Predictions of a model fitted to DFT for materials that may not exist (not calculations)

[ML-r2SCAN+rVV10] Na2CdGeSe4 (No. 5), at a temperature of 300 K: isotopically pure lattice thermal conductivity = 0.59 W/(m K)
[ML-r2SCAN+rVV10] Cs2Au2SiS6 (No. 9): mean lattice thermal conductivity with one isotope of each element at 300 K by the Boltzmann equation in r2SCAN = 0.52 W/(m K)
[ML-r²SCAN] Mg3SnO5 (No. 12), at a temperature of 300 K: isotopically pure lattice thermal conductivity = 10.0 W/(m K)
[ML-r2SCAN+rVV10] Rb2CuVSe4 (No. 70), at a temperature of 300 K: isotopically pure lattice thermal conductivity = 0.86 W/(m K)
[ML-r²SCAN] AlNaO2 (No. 194): mean lattice thermal conductivity with one isotope of each element at 300 K by the Boltzmann equation in r2SCAN = 22.2 W/(m K)
[ML-r2SCAN+U] C7H11NNiO8 (No. 2), at a temperature of 300 K: isotopically pure lattice thermal conductivity = 2.35 W/(m K)
[ML-r2SCAN+U] Cr2(PO4)Br (No. 14), at a temperature of 300 K: isotopically pure lattice thermal conductivity = 2.30 W/(m K)
[ML-r2SCAN+rVV10] Y3ScSiTeSe3 (No. 12), at a temperature of 300 K: isotopically pure lattice thermal conductivity = 7.3 W/(m K)
[ML-r²SCAN] MgInAgAs2Se6 (No. 2), temperature: 300: mean lattice thermal conductivity with one isotope of each element at 300 K by the Boltzmann equation in r2SCAN = 0.66 W/(m K)
[ML-r²SCAN] La2MgO4 (No. 64), at a temperature of 300 K: isotopically pure lattice thermal conductivity = 3.13 W/(m K)
[ML-r²SCAN] SrBe2S3 (Immm): mean lattice thermal conductivity with one isotope of each element at 300 K by the Boltzmann equation in r2SCAN = 4.6 W/(m K)
[ML-r2SCAN+rVV10] Sr3Sb6Te4Se8 (No. 162): mean lattice thermal conductivity with one isotope of each element at 300 K by the Boltzmann equation in r2SCAN = 1.10 W/(m K)
[ML-r²SCAN] NaAlCu2P4Se6 (I-42m): mean lattice thermal conductivity with one isotope of each element at 300 K by the Boltzmann equation in r2SCAN = 0.62 W/(m K)
[ML-r2SCAN+rVV10] SnMoO2S2 (No. 156), temperature: 300: mean lattice thermal conductivity with one isotope of each element at 300 K by the Boltzmann equation in r2SCAN = 62 W/(m K)
[ML-r2SCAN+rVV10] Al2In4Sb3P3 (No. 122): mean lattice thermal conductivity with one isotope of each element at 300 K by the Boltzmann equation in r2SCAN = 12.4 W/(m K)
[ML-r2SCAN+rVV10] OsBr4 (No. 61), at a temperature of 300 K: isotopically pure lattice thermal conductivity = 0.97 W/(m K)
[ML-r²SCAN] Cs2NaLiSe2 (P21): mean lattice thermal conductivity with one isotope of each element at 300 K by the Boltzmann equation in r2SCAN = 0.66 W/(m K)
[ML-r²SCAN] SrBiO3 (No. 14), at a temperature of 300 K: isotopically pure lattice thermal conductivity = 1.71 W/(m K)
[ML-r2SCAN+rVV10] Cs2HgSiSe4 (C2/c), temperature: 300: mean lattice thermal conductivity with one isotope of each element at 300 K by the Boltzmann equation in r2SCAN = 0.268 W/(m K)
[ML-r²SCAN] SrNd2ZnW2O11 (No. 11), at a temperature of 300 K: isotopically pure lattice thermal conductivity = 2.41 W/(m K)
[ML-r²SCAN] SnMo2O7 (No. 13): mean lattice thermal conductivity with one isotope of each element at 300 K by the Boltzmann equation in r2SCAN = 2.19 W/(m K)
[ML-r²SCAN] CsGaO2 (No. 46): mean lattice thermal conductivity with one isotope of each element at 300 K by the Boltzmann equation in r2SCAN = 1.83 W/(m K)
[ML-r²SCAN] BeP2O6 (P21/c), at 300 K: isotopically pure lattice thermal conductivity = 6.1 W/(m K)
[ML-r2SCAN+U] MnZr(NbO4)2 (No. 119), at a temperature of 300 K: isotopically pure lattice thermal conductivity = 3.5 W/(m K)